Q: What does ML-r2SCAN with HSE06 band edges give for a fluorine substitutional on oxygen in rhombohedral LaAlO3 (R-3c, #167) (at the chemical potential limit most favorable to the defect) (remark: further charges may be stable)?
A: The energy of defect formation with the Fermi level at the gap centre is -0.95 eV.

Q: What does ML-r2SCAN+rVV10 give for CuInSe2(101) covered by hexagonal CdS(11-20) (remark: this method failed a lab check)?
A: The ideal work of separation (W_sep) is 0.53 J m⁻².

Task: estimate the ML-HSE06 result for Mg2V3O8 (C2/m).
Answer: formation enthalpy -2.64 eV/atom

Q: What does ML-r2SCAN+rVV10 give for a (113) slab of tetragonal InSb2N (P4/mmm, #123)?
A: The surface energy per unit area is 0.30 J m⁻².